# Properties predicted by machine learning for known or invented materials

crystal & space group & theory & elastic constant (C13) [GPa] \\
\hline
Sn2InRu & Cmcm & ML-r2SCAN meta-GGA & 70 \\